formula & space group & system & functional & remark & formation energy with Fermi level at valence band top (charge +2) [eV] \\
\hline
Ru2O3 (ruthenium sesquioxide) & R-3c & N substitutional on O, Δμ at the growth limit of lowest defect ΔH_f & ML-r²SCAN with HSE06 band edges & further charges may be stable & 1.50 \\
Nd4Be3Cd12Hg6S18O9 & Pc & interstitial Hg, in the growth that favours it most & ML-r²SCAN+rVV10 with HSE06 band edges & further charges may be stable & -1.00 \\
BaNiF4 & Cmc21 & O on F's site, in the growth that favours it most & ML-r²SCAN with HSE06 band edges & further charges may be stable & 0.19 \\
Sc2NiS4 & Imma & O substitutional on S, Δμ at the growth limit of lowest defect ΔH_f & ML-r²SCAN with HSE06 band edges & further charges may be stable & 1.56 \\
PaLaO4 & P21/c & Zr substitutional on Pa, Δμ at the growth limit of lowest defect ΔH_f & ML-r²SCAN with HSE06 band edges & further charges may be stable & 0.17 \\
Ga11O15N & P1 & Ga antisite on the N site, Δμ at the growth limit of lowest defect ΔH_f & ML-r²SCAN with HSE06 band edges & further charges may be stable & -2.32 \\
CaGeAs2 & I-42d & Ge antisite on the Ca site, Δμ at the growth limit of lowest defect ΔH_f & ML-r²SCAN with HSE06 band edges & further charges may be stable & 0.94 \\
LuLaSrO4 & Pca21 & Lu antisite on the La site, Δμ at the growth limit of lowest defect ΔH_f & ML-r²SCAN with HSE06 band edges & further charges may be stable & 0.06 \\